Rough figures, taken from calculations and perturbed at random.

With approximate HSE06, the segregation energy relative to bulk germanium for substitutional P on the Ge site at the GaAs/Ge(110) interface (areal density 1.46 × 10¹⁴ cm⁻²) is about -0.14 eV.
For the Mg-As pair (Mg_Ga–As_N) in wurtzite GaN (remark: As_N–Mg_Ga(+3) has rearranged away from the named sites; As_N–Mg_Ga can rearrange into a lower defect), the approximate HSE06 Eb for (As_N-Mg_Ga)³⁺ formed from As_N¹⁺ + Mg_Ga⁰ + 2 h⁺ (energy cost of separating the pair) is about 2.0 eV.
Density functional theory with approximate PBE0 puts the Eb for (Si_Al-Va_O)²⁺ formed from Si_Al¹⁺ + Va_O¹⁺ (energy cost of separating the pair) for the vacancy-Si pair (Va_O–Si_Al) in rhombohedral LaAlO₃ (R3̄c) at about -0.27 eV.
Turning to germanium contacted by amorphous Ni₀.₅₀Ge₀.₅₀ (sample 3) with P in place of Ge at site 1 of plane 3 (4 neighboring Ge atoms), the approximate HSE06+SOC n-SBH change amounts to -0.6 eV.
Next is the junction between Ga₀.₂₅In₀.₇₅As and aluminum antimonide, (110) orientation, at the in-plane lattice constant of GaSb, where approximate HSE06+SOC puts the valence band offset of In₀.₇₅Ga₀.₂₅As with respect to AlSb at -0.23 eV.
For the (3+/1+) transition level above the valence band for the S-N pair (S_O–N_O) in β-Ga₂O₃ (C2/m), the approximate r2SCAN value is 0.3 eV.
Applied to La on Zr's site next to Nb on Zr's site in monoclinic ZrO2 (P21/c), approximate HSE06 gives the Eb for neutral defects (energy cost of separating the pair) as about 3.45 eV.
What does approximate r2SCAN give for the work of separation W_sep without relaxation of crystalline Ti₃Ir on zirconia, with 2 O/nm² at the interface (remark: a learned potential made the glass)? about 4.90 J/m^2.
With exchange and correlation described by approximate r2SCAN, the migration energy barrier Em parallel to the (0 0 1) plane for migration of the Ag interstitial in Be1 O1 (P6₃mc, wurtzite, q = +1) (remark: In r2SCAN a form with the displaced host atom further from the guest, or the host further rearranged, lies up to 0.2 eV below the lowest compact form) is 1.02 eV.
At the approximate r2SCAN level, the activation energy of the diffusion coefficient for Mn migration by the vacancy mechanism in Pt (Fm-3m, fcc, on Pt's site, paired with a vacancy of Pt) (remark: In r2SCAN the guest polarises the host, so that the supercell has 16 Bohr magnetons at the lowest form, and 8 at the saddle) is about 2.0 eV.
With the approximate HSE06 functional, the Eb for (S_O-Zr_Si)³⁺ formed from S_O²⁺ + Zr_Si⁰ + h⁺ (energy cost of separating the pair) for the Zr-S pair (Zr_Si–S_O) in alpha-quartz SiO₂ (remark: S_O–Zr_Si(+3) may not be converged; S_O(+2) may not be converged; the host may rearrange around S_O(+2)) works out to about 2.9 eV.
The approximate HSE06 prediction for the metastable (3−/4−) transition level above the valence band of the vacancy-Mg pair (Va_O–Mg_Hf) in ferroelectric orthorhombic HfO₂ is about 4.90 eV.
We report the approximate HSE06 Eb for Fermi energy at the valence band edge (energy cost of separating the pair) for F on O's site next to a vacancy of O in α-SnO (P4/nmm) as about 0.0 eV.
The approximate r2SCAN prediction for the site energy when replacing germanium in the interior of Si₀.₇₅Ge₀.₂₅, with the main interface site taken as zero of Sn incorporated on Ge or Si sites at the boundary between the Si₀.₇₅Ge₀.₂₅ layer and the underlying Si(110) (areal density 1.19 × 10¹⁴ cm⁻²) (remark: the alloy is an ordered stand-in) is about 0.07 eV.
The approximate r2SCAN number for the valence band offset of Ge with respect to Si of the interface of Ge on Si(001) is 0.9 eV.
With the approximate HSE06 functional, the metastable (1+/0) donor level above the valence band for the N-Li pair (N_O–Li_Zn) in B4 ZnO works out to 0.94 eV.
